A fitted model's guesses for possibly hypothetical materials (not first-principles results).

[ML-r2SCAN+rVV10] Ti0.89Sn0.11O2 glass (remark: a learned potential made the glass): formation energy = -3.1 eV atom⁻¹
[ML-r2SCAN+rVV10] silicon zirconium oxynitride glass (Zr/(Si+Zr) = 0.1, N/(N+O) = 0.37) (remark: a learned potential made the glass): formation energy = -2.2 eV atom⁻¹
[ML-r2SCAN+rVV10] Sc0.76H0.24 glass (mass density 2.771 g cm⁻³) (remark: a learned potential made the glass): formation energy = 0.0 eV atom⁻¹
[ML-r2SCAN+rVV10] Pb0.4Ge0.35Zn0.25O1.35 glass (remark: a learned potential made the glass): formation energy = -1.6 eV atom⁻¹